# Properties predicted by machine learning

[ML-DFT (r2SCAN)] Sc3Li5 (R3): interband ε2 (2 eV) = 9
[ML-r2SCAN+rVV10] Rb₂PbCu₂Cl₆ (C2/m): estimated least direct gap with spin-orbit coupling = 1.9 eV
[ML-r2SCAN with HSE06 band edges] Mg₆GeO₈ (Fm3̄m), N_O defect, growth conditions most conducive to defect formation (remark: further charges may be stable): formation energy with Fermi level at valence band top (charge -1) = 6.4 eV
[ML-DFT (r2SCAN)] Ca₂TiO₂Se₂ (C2/m): highest phonon frequency = 728 cm-1
[ML-r2SCAN+U] SrTiV₅CrNiO₁₆ (P2₁2₁2₁): gap slope with pressure = -9 meV/GPa
[ML-hybrid DFT (HSE06)] Ba₂Cu₂NpSe₅ (C2/m): estimated least direct gap with spin-orbit coupling = 1.3 eV
[ML-r2SCAN+rVV10 shifted to the HSE06 gap] Cs₂TlCd₂Br₇ (I4/mmm): refractive index at long wavelengths = 1.9
[ML-DFT (r2SCAN)] Ta3GaSiOs3 (P-3m1): bulk over shear modulus = 2.4